compound	space group	method	result
yttrium mercury lead selenide Y2Hg4Pb2Se11	Fmm2	ML-r2SCAN+rVV10 and PBEsol+U	high-frequency dielectric constant 11.4
zinc gold gallium sulfide ZnAuGaS3	P1	ML-r2SCAN+rVV10 and PBEsol+U	high-frequency dielectric constant 7.20
magnesium orthostannate (Mg2SnO4)	P4_122	ML-HSE06	high-frequency dielectric constant 3.15
MgTa2VIr2AuO12	P2_1/c	ML-r²SCAN	r2SCAN electronic dielectric constant 8.7
BaNb2Xe5F22	Fmmm	ML-r2SCAN and HSE06	high-frequency dielectric constant 2.30
NaAlSi2O6	C2/c	ML-HSE06	high-frequency dielectric constant 2.67
ScZnPO	P4/nmm	ML-HSE06	high-frequency dielectric constant 8.7
barium titanium tin oxide Ba2TiSn2O8	C2/m	ML-r²SCAN	high-frequency dielectric constant 3.83
radium magnesium fluoride Ra2MgF6	I4/mmm	ML-r2SCAN+U and HSE06	high-frequency dielectric constant 2.38
Ca16ZrSn7O32	P-1	ML-GGA-PBEsol	high-frequency dielectric constant 3.99
cadmium beryllium telluride CdBe4Te5	P3m1	ML-r²SCAN	high-frequency dielectric constant 7.01
strontium molybdenum nitride Sr3MoN4	Pbca	ML-r²SCAN	r2SCAN electronic dielectric constant 4.95
Ca2BiGa3HfSi2O14	C2	ML-HSE06	high-frequency dielectric constant 3.38
cesium potassium thallium bromide CsKTl2Br4	P2/m	ML-HSE06	high-frequency dielectric constant 3.32
Li4Si3O8	P4_132	ML-r²SCAN	r2SCAN electronic dielectric constant 2.54
Ca2YInS5	I-4m2	ML-r²SCAN	high-frequency dielectric constant 5.80
lutetium dysprosium oxide LuDy7O12	P1	ML-r²SCAN	high-frequency dielectric constant 3.81
lanthanum yttrium scandium oxide LaYSc2O6	P4bm	ML-HSE06	high-frequency dielectric constant 4.08
LaSm3Bi8Br3ClO16	P-1	ML-HSE06	high-frequency dielectric constant 4.76
magnesium scandium sulfide (MgSc2S4)	Pmn2_1	ML-HSE06	high-frequency dielectric constant 5.73
barium yttrium oxide Ba2Y2O5	C2/m	ML-HSE06	high-frequency dielectric constant 3.65
Ba4Ca2MoWO12	C2/m	ML-HSE06	high-frequency dielectric constant 4.15
GeB3	Imma	ML-r²SCAN	high-frequency dielectric constant 10.4
BaCdSbF	P4/nmm	ML-r²SCAN	r2SCAN electronic dielectric constant 8.1